Surrogate-model predictions

We ran ML-estimated r2SCAN+rVV10 on ScRh3 (110)/Ti2InN (0001) and found that its ideal work of separation is 5.48 J/m^2.
When TiS3 (001)/Ca4Bi2O (001) is calculated with ML-estimated r2SCAN+rVV10, the ideal work of separation is 0.6 J/m^2.
When TaC (100)/BaNb4O6 (001) is calculated with ML-estimated r2SCAN+rVV10, the ideal work of separation is 1.17 J/m^2.
We ran ML-estimated r2SCAN+rVV10 on P-3m1 Sb2Te(0001) on Pm-3m TiIr3(110) and found that its ideal work of separation is 3.12 J/m^2.